Approximate values from a learned model for real and hypothetical materials (not first-principles results):

Formula & Space group & Case & Method & Remark & Result \\
\hline
Si0.6B0.4O1.8/Si interface & - & - & ML-r2SCAN with hybrid band edges & a learned potential made the glass; this method failed a lab check & conduction band offset (barrier for electrons) 3.45 eV \\
PbSnO3/BaZr0.25Ti0.75O3 on Sr0.5Pb0.5Zr0.75Ti0.25O3(001) & - & - & an ML model of a dielectric-dependent hybrid+SOC & this method failed a lab check & ΔEv (PbSnO3 relative to BaZr0.25Ti0.75O3) 0.43 eV \\
lithium aluminum diselenide (LiAlSe2) & Cc, monoclinic & (11-1) surface plane & ML-r2SCAN & - & E_surf 0.52 J/m^2 \\
Fm-3m PbS(100) on F-43m GaAs(110), fit 2 & - & - & ML-r2SCAN+rVV10 with HSE06 band edges & - & ΔEv (PbS relative to GaAs) -0.01 eV \\